Output of a DFT surrogate for materials that may not exist (not simulated directly).

Task: estimate the ML-HSE06 result for a silicon atom occupying an antimony lattice site (SiSb) in Ca2GaSbO6 in I4/m (remark: further charges may be stable).
Answer: (0/-1) CTL above the VBM 1.15 eV

Task: estimate the ML-r2SCAN result for a (100) slab of Rb2HgCa4As4 in Cmcm.
Answer: valence band maximum below the vacuum level 2.89 eV

Task: estimate the ML model of a dielectric-dependent hybrid+SOC result for β-Al0.25Ga1.75O3/β-Al0.5In0.5GaO3 on β-AlIn0.25Ga0.75O3(−201) (remark: this method failed a lab check).
Answer: conduction band lineup (β-Al0.5In0.5GaO3 measured from β-Al0.25Ga1.75O3) -0.08 eV

Task: estimate the ML-r2SCAN result for Ti13Sc6N21 in P-31m.
Answer: formation energy -1.91 eV/atom

Task: estimate the ML-r2SCAN, quasi-harmonic to first order result for Sm6Ga9Pd15Rh in P2/m.
Answer: α_V/3 at 300 K (r2SCAN) 12.9 10⁻⁶/K

Task: estimate the ML-r2SCAN result for Rh2Ga9 in I4mm (remark: without LO-TO splitting).
Answer: ω_max(Γ) 278 cm^-1

Q: What does ML-r2SCAN give for paired Te-on-Ti and Ti-on-Te antisites in titanium(II) telluride in P-6m2 (charge: 0)?
A: The antisite pair formation energy (nearby sites) is 5.82 eV.

Task: estimate the ML-r2SCAN result for the amorphous SiO2/HfO2 interface modified by an oxide layer of 75 at.% Pa and 25 at.% Y on a cation basis (remark: a learned potential made the glass; this method failed a lab check; the HfO2 is largely crystalline).
Answer: shift in threshold voltage -0.178 V

Q: What does ML-r2SCAN+rVV10 give for TlI (001) on HgPo (100) (remark: this method failed a lab check)?
A: The work of separation is 0.42 J/m^2.

Q: What does ML-r2SCAN give for non-crystalline Sc2O3-Al2O3-Y2O3-SiO2 (36.8 mol% Al2O3, 11.3 mol% SiO2 and 5.7 mol% Y2O3, balance Sc2O3) (remark: a learned potential made the glass)?
A: The energy of formation (E_form) is -3.39 eV/atom.

Task: estimate the ML-r2SCAN result for Sr3Ga4O9 in Cmm2 (remark: without LO-TO splitting).
Answer: ω_max(Γ) 777 cm^-1

Task: estimate the ML-r2SCAN with HSE06 band edges result for PdGa on Ge(111) (remark: this method failed a lab check).
Answer: electron injection barrier 0.65 eV